Surrogate-model predictions

crystal & symmetry & case & theory & migration barrier [eV] \\
\hline
monoclinic O2Zr & P21/c, monoclinic & vacancy-assisted diffusion of substitutional Fe on Zr sites, monoclinic, neutral charge state & ML-predicted r²SCAN & 3.08 \\